All results below come from a machine-learned surrogate that estimates what the named method would give; none is a calculation or measurement. Some random noise has been added.

Surrogate HSE06 predicts the pair binding energy (energy of the isolated neutral defects minus that of the neutral pair) for the first-neighbour pair formed by Pt at a site normally held by Si and one O atom in place of a host C atom in 3C-SiC to be 3.25 eV.
With surrogate r2SCAN, the relaxed film-substrate work of separation for orthorhombic perovskite-type LaGaO3(010) covered first with 9.1e14 P atoms per square centimetre and then with Au(111) (remark: not checked against measurements) is 0.6 J/m².
The pair binding strength (energy by which the neutral pair lies below its separate neutral constituents) that surrogate HSE06 assigns to the 1NN complex of a single Pd interstitial with the S-on-O substitution in HfZrO4 is about 0.7 eV.
When Al(001) on VN(001) (rock salt structure) with 6.6e14 C atoms per square centimetre where the two meet (remark: not checked against measurements) is treated with surrogate r2SCAN, the relaxed separation work (lower of the values for leaving the impurity on the film or on the substrate) is 0.6 J/m².
With exchange and correlation described by surrogate r2SCAN, the dopant segregation energy for the S_i defect at the buried interface of V3Ge-covered Si(111) (remark: an idealized interface) is -1.3 eV.
In the surrogate HSE06 description of LaAlO3 (R-3c) containing one Mg atom in place of a host La atom and an interstitial Ni atom as nearest neighbours, the neutral binding energy (referenced to the two isolated neutral defects, positive if pairing is favoured) is 5.5 eV.
For reference, the surrogate HSE06 defect-defect binding energy for a single Y atom replacing Ge immediately neighbouring a single N interstitial in germanium (remark: all defects neutral) is 2.2 eV.
